Approximate values: calculated results with some random noise added.

[approximate r2SCAN meta-GGA] The segregation energy at the deepest site for In in Ag at 750 K is about -0.11 eV.
Turning to S in Ti at 600 K, the approximate r2SCAN meta-GGA segregation energy at the deepest site amounts to -0.71 eV.
At the approximate r2SCAN meta-GGA level, the segregation energy at the deepest site for carbon in hexagonal close-packed cobalt at 500 K is -0.91 eV.
Approximate r2SCAN meta-GGA segregation energy at the deepest site for Co with Rh in solid solution (700 K): -0.63 eV.
For Mo with Ta in solid solution (650 K), the approximate r2SCAN meta-GGA segregation energy at the deepest site is about -0.1 eV.
Turning to C in W at 700 K, the approximate r2SCAN meta-GGA segregation energy at the deepest site amounts to -3.07 eV.
